Estimates for ideal, clean interfaces

compound	method	remark	W_sep [J/m^2]
Fm-3m LiI(110) on Imma NiFe2O4(100) [spinel (110)]	ML-predicted r2SCAN+rVV10	-	1.14
P4/mmm FePt(100) on Fm-3m LaS(100)	ML-predicted r2SCAN+rVV10	-	1.9
film of ZrS (001) (P4/nmm) on ZrPtGe (100) (Pnma)	ML-predicted r2SCAN+rVV10	-	2.01
film of KNO₃ (112̄0) (R3m) on RbHoSe₂ (101̄4) (R3̄m)	ML-predicted r2SCAN+rVV10	-	0.44
Pmmn CuTe(001) on I4/m Ti5Se4(100)	ML-predicted r2SCAN+rVV10	-	0.32
film of NbTe₂ (201̄) (C2/m) on MoS₂ (0001) (P6₃/mmc)	ML-predicted r2SCAN+rVV10	this method failed a lab check: work of separation	0.29
film of Ta₂Si (112) (I4/mcm) on TbPO₄ (110) (I4₁/amd)	ML-predicted r2SCAN+rVV10	this method failed a lab check: work of separation	1.63
R-3m CaGa2As2(10-14) on Pnma BaI2(100)	ML-predicted r2SCAN+rVV10	-	0.35
film of MnGa (001) (P4/mmm) on Ag (100) (Fm3̄m)	ML-predicted r2SCAN+rVV10	-	2.63
film of YSi₂ (101̄0) (P6/mmm) on TbZn (100) (Pm3̄m)	ML-predicted r2SCAN+rVV10	-	2.64
film of Zr₃Al₃C₅ (0001) (P6₃/mmc) on HfN (100) (Fm3̄m)	ML-predicted r2SCAN+rVV10	-	1.86
film of Ca₃BiN (110) (Pm3̄m) on KAuO₂ (011) (Pmmm)	ML-predicted r2SCAN+rVV10	-	0.94
film of AlB₂ (101̄2) (P6/mmm) on NaBr (100) (Fm3̄m)	ML-predicted r2SCAN+rVV10	this method failed a lab check: work of separation	0.47
film of Pt (110) (Fm3̄m) on BeTe (111)B (F4̄3m)	ML-predicted r2SCAN+rVV10	this method failed a lab check: work of separation	2.47
film of ScAl₃ (111) (Pm3̄m) on Co (0001) (P6₃/mmc)	ML-predicted r2SCAN+rVV10	-	3.57
film of YMg (100) (Pm3̄m) on HoRh (100) (Pm3̄m)	ML-predicted r2SCAN+rVV10	-	3.5
Ca (111) coating on MoSi₂ (110)	ML-predicted r2SCAN+rVV10	this method has passed no lab check, and failed one on pairs that react	1.97
film of WB (112) (I4₁/amd) on XeF₃ (111̄) (P2₁/c)	ML-predicted r2SCAN+rVV10	this method failed a lab check: work of separation	4.81
P63/mmc PtSb(10-10) on Cmc21 SrBi2Ta2O9(100)	ML-predicted r2SCAN+rVV10	this method failed a lab check: work of separation	0.44
P4/nmm ZrS(001) on Pm-3n V3Si(100)	ML-predicted r2SCAN+rVV10	-	2.22
film of Sc₃InN (100) (Pm3̄m) on Li₂AgSb (100) (F4̄3m)	ML-predicted r2SCAN+rVV10	this method failed a lab check: work of separation	1.89
film of BaAg₅ (101̄0) (P6/mmm) on MgB₇ (011) (Imma)	ML-predicted r2SCAN+rVV10	this method failed a lab check: work of separation	2.12
film of NiSi₂ (110) (Fm3̄m) on Ge₂ON₂ (100) (Cmc2₁)	ML-predicted r2SCAN+rVV10	this method failed a lab check: work of separation	2.47
film of TiSi₂ (010) (Cmcm) on ZnSe (100) (F4̄3m)	ML-predicted r2SCAN+rVV10	this method failed a lab check: work of separation	1.42